Surrogate-model predictions

According to ML-predicted r2SCAN+rVV10, I-43d Y2C3(100) on Pnma CsPbBr3(010) (remark: this method failed a lab check: work of separation) has a work of separation of 1.3 J/m².
At the ML-predicted r2SCAN+rVV10 level, In(101) on W2C(101) (ζ-Fe2N structure) (remark: this method has passed no lab check, and failed one on pairs that react) shows a work of separation of 2.5 J/m².
According to ML-predicted r2SCAN+rVV10, a film of orthorhombic RuB$_2$(110) on orthorhombic PtSi(101) has a work of separation of 2.9 J/m².
At the ML-predicted r2SCAN+rVV10 level, P63/mmc Be(10-11) on I4/mmm WSi2(101) shows a work of separation of 3.4 J/m².
At the ML-predicted r2SCAN+rVV10 level, Pd(111) in contact with HfN(001) (rock salt type) (remark: this method has passed no lab check, and failed one on pairs that react) shows a work of separation of 4.2 J/m².
According to ML-predicted r2SCAN+rVV10, a film of cubic LuMg(100) on fcc Al(111) has a work of separation of 2.6 J/m².
At the ML-predicted r2SCAN+rVV10 level, Pm-3m MgPd(100) on Fm-3m NaCl(100) (remark: this method failed a lab check: work of separation) shows a work of separation of 0.6 J/m².
According to ML-predicted r2SCAN+rVV10, a film of rhombohedral Sb$_2$Te$_3$(0001) on monoclinic HfSe$_3$(10$\bar{1}$) has a work of separation of 0.3 J/m².
According to ML-predicted r2SCAN+rVV10, a film of trigonal PtSe$_2$(0001) on hexagonal Hf$_5$Ge$_3$(10$\bar{1}$0) has a work of separation of 2.3 J/m².
At the ML-predicted r2SCAN+rVV10 level, a film of trigonal Ti$_6$O(10$\bar{1}$0) on TiO$_2$(101) [I4$_1$/amd] (remark: this method failed a lab check: work of separation) shows a work of separation of 3.2 J/m².
At the ML-predicted r2SCAN+rVV10 level, a film of tetragonal CoPt(001) on tetragonal SnF$_4$(001) (remark: this method failed a lab check: work of separation) shows a work of separation of 1 J/m².
At the ML-predicted r2SCAN+rVV10 level, a film of bcc Ta(110) on trigonal HfTe$_2$(0001) shows a work of separation of 1.5 J/m².
At the ML-predicted r2SCAN+rVV10 level, NiAl(110) in contact with Ti-ended Ti$_2$AlN(0001) (211 MAX type) (remark: this method has passed no lab check, and failed one on pairs that react) shows a work of separation of 4.5 J/m².
According to ML-predicted r2SCAN+rVV10, a film of orthorhombic SrRuO$_3$(100) on C15 YPt$_2$(110) has a work of separation of 3.6 J/m².
At the ML-predicted r2SCAN+rVV10 level, Fm-3m HfN(100) on R-3 Y6WO12(10-11) (remark: this method failed a lab check: work of separation) shows a work of separation of 1.9 J/m².
At the ML-predicted r2SCAN+rVV10 level, a film of tetragonal Y$_2$Ge$_2$O$_7$(001) on Ruddlesden-Popper Ba$_2$ZrS$_4$(001) shows a work of separation of 0.9 J/m².